At the ML-DFT-r2SCAN level, Sr3Zr3Sb2 (space group Pm-3n) (remark: probably metallic, and in good metals electrons carry most of the heat) shows a minimum lattice thermal conductivity κ_min of 0.512 W/(m K).
At the ML-r²SCAN+rVV10 level, AlTe (space group P-6m2) shows a minimum lattice thermal conductivity κ_min of 0.409 W/(m K).
According to ML-DFT-r2SCAN, Ag7Au3Zn (space group P3m1) (remark: probably metallic, and in good metals electrons carry most of the heat) has a minimum lattice thermal conductivity κ_min of 0.515 W/(m K).
At the ML-DFT-r2SCAN level, La2NiPd (space group P21/m) (remark: probably metallic, and in good metals electrons carry most of the heat) shows a minimum lattice thermal conductivity κ_min of 0.402 W/(m K).
At the ML-DFT-r2SCAN level, AgGeSnP3 (space group Cm) shows a minimum lattice thermal conductivity κ_min of 0.705 W/(m K).
According to ML-DFT-r2SCAN, MgNi2Rh (space group P4/mmm) (remark: probably metallic, and in good metals electrons carry most of the heat) has a minimum lattice thermal conductivity κ_min of 1.16 W/(m K).
At the ML-DFT-r2SCAN level, Mg2TaZn2WAu18 (space group Pmma) (remark: probably metallic, and in good metals electrons carry most of the heat) shows a minimum lattice thermal conductivity κ_min of 0.501 W/(m K).
At the ML-DFT-r2SCAN level, ZnZrLa (space group I4mm) (remark: probably metallic, and in good metals electrons carry most of the heat) shows a minimum lattice thermal conductivity κ_min of 0.528 W/(m K).
According to ML-DFT-r2SCAN, Ag2Al5 (space group P-1) (remark: probably metallic, and in good metals electrons carry most of the heat) has a minimum lattice thermal conductivity κ_min of 0.92 W/(m K).
According to ML-DFT-r2SCAN, Ca4OF6 (space group P42/nmc) has a minimum lattice thermal conductivity κ_min of 1.31 W/(m K).
According to ML-DFT-r2SCAN, Y6Hf6Zr5CN12 (space group Cmmm) (remark: probably metallic, and in good metals electrons carry most of the heat) has a minimum lattice thermal conductivity κ_min of 1.30 W/(m K).
According to ML-DFT-r2SCAN, Mg2Pd4Al3 (space group C2/m) (remark: probably metallic, and in good metals electrons carry most of the heat) has a minimum lattice thermal conductivity κ_min of 0.93 W/(m K).